Machine-learning estimates, not calculations

Within ML-estimated r²SCAN+rVV10, a Sn(110)/MgO2H2(0001) stack (remark: this method failed a lab check: work of separation) is found to have a work of separation W_sep of 0.24 J m⁻².
a TaSe3(001)/cubic CdS(110) stack was studied in ML-estimated r²SCAN+rVV10 (remark: this method failed a lab check: work of separation), where its work of separation W_sep equals 0.34 J m⁻².